Estimated by a model fitted to DFT

| crystal | space group | system | theory | migration barrier [eV] |
|---|---|---|---|---|
| SiC | P63mc | Mn migration by the interstitial mechanism, 4H, charge +3 | surrogate r2SCAN | 2.88 |
| tetragonal ZrO₂ | No. 137 | As interstitial migration, charge state +3 | ML-estimated r2SCAN | 1.89 |